Machine-learning estimates for known or invented materials.

| Formula | Space group | Method | Mean interband ε2 from 800 to 2500 nm |
|---|---|---|---|
| VCu8Au4 | I41md | ML-r2SCAN meta-GGA | 59.0 |
| BaY2Sn9 | P4/mmm | ML-r2SCAN meta-GGA | 62.0 |
| BaNiGa6 | P4/mmm | ML-r2SCAN meta-GGA | 37.4 |
| Ca3ZnLa3S8 | P63mc | ML-r2SCAN meta-GGA | 1.2 |